{"compound": "In2PtRuTa2", "space_group": "#122", "system": "T = 300 K", "method": "ML-r2SCAN meta-GGA", "phonon frequency below which 90% of the heat is carried [cm^-1]": 115}
{"compound": "CsPmS4Si", "space_group": "#19", "system": "T = 300 K", "method": "ML-r²SCAN+rVV10", "phonon frequency below which 90% of the heat is carried [cm^-1]": 121}